Surrogate-model predictions

Mg(0001) grown on Pt₆Si₅(001) | ML-estimated r2SCAN+rVV10 | ideal work of separation 2.64 J/m²
P-3m1 MgBr2(0001) on I4/mmm Sr2TiO4(001) | ML-estimated r2SCAN+rVV10 | ideal work of separation 0.25 J/m²
PbS(100) grown on ZnRh₂O₄(100) | ML-estimated r2SCAN+rVV10 | ideal work of separation 1.42 J/m²
Fm-3m GeTe(110) on F-43m BN(110) | ML-estimated r2SCAN+rVV10 | ideal work of separation 0.33 J/m²
CoSi(100) grown on Na(110) | ML-estimated r2SCAN+rVV10 | ideal work of separation 1.45 J/m²
Pnma Ru4Si3(001) on Pbam Ru5Si3(010) | ML-estimated r2SCAN+rVV10 | ideal work of separation 5.52 J/m²
Pnnm Bi2O2S(110) on Pnma BiCuS2(001) | ML-estimated r2SCAN+rVV10 | ideal work of separation 0.53 J/m²
Pnma YF3(111) on Immm RbO(011) | ML-estimated r2SCAN+rVV10 | ideal work of separation 0.68 J/m²
R-3m SrSn2As2(0001) on Fm-3m GeTe(100) | ML-estimated r2SCAN+rVV10 (remark: this method failed a lab check: work of separation) | ideal work of separation 0.37 J/m²
TiH₂(112) grown on WB(001) | ML-estimated r2SCAN+rVV10 | ideal work of separation 3.11 J/m²
TaRu(111) grown on PtIn₂(111) | ML-estimated r2SCAN+rVV10 | ideal work of separation 3.74 J/m²
P21/m ZrTe3(001) on Fm-3m Ag(100) | ML-estimated r2SCAN+rVV10 | ideal work of separation 1.03 J/m²
Bi₂Ru₂O₇(110) grown on NaAlF₄(010) | ML-estimated r2SCAN+rVV10 (remark: this method failed a lab check: work of separation) | ideal work of separation 0.92 J/m²
As₂S₃(010) grown on ThSe₂(101) | ML-estimated r2SCAN+rVV10 | ideal work of separation 0.33 J/m²
RbLaSe₂(112̄0) grown on Li₂CeP₂(101̄1) | ML-estimated r2SCAN+rVV10 | ideal work of separation 0.71 J/m²
Pm-3m SrTl(110) on Fddd Ag2SO4(001) | ML-estimated r2SCAN+rVV10 (remark: this method failed a lab check: work of separation) | ideal work of separation 1.62 J/m²
ZrSe₂(0001) grown on LuTaO₄(010) | ML-estimated r2SCAN+rVV10 | ideal work of separation 0.31 J/m²
VIr₃(100) grown on HfGe₂(021) | ML-estimated r2SCAN+rVV10 | ideal work of separation 4.05 J/m²
PdHg(101) grown on TiSi(110) | ML-estimated r2SCAN+rVV10 | ideal work of separation 2.28 J/m²
Pd₄S(001) grown on rhombohedral Ga₂O₃(011̄2) | ML-estimated r2SCAN+rVV10 (remark: this method failed a lab check: work of separation) | ideal work of separation 1.93 J/m²
Al(100) grown on Ti₃Se₄(101̄0) | ML-estimated r2SCAN+rVV10 | ideal work of separation 1.35 J/m²
Nb₄N₅(001) grown on PbSe(100) | ML-estimated r2SCAN+rVV10 (remark: this method failed a lab check: work of separation) | ideal work of separation 0.9 J/m²
LaSn₃(111) grown on BaZnO₂(101̄0) | ML-estimated r2SCAN+rVV10 (remark: this method failed a lab check: work of separation) | ideal work of separation 1.35 J/m²
AlNbO₄(001) grown on LiRhO₂(101̄4) | ML-estimated r2SCAN+rVV10 | ideal work of separation 1.59 J/m²